ML estimates:

We ran ML-r2SCAN+rVV10 on C6H4Cl2CoAs2 (Pnma, orthorhombic) and found that its ΔE to next VB (same spin) is 0.000 eV.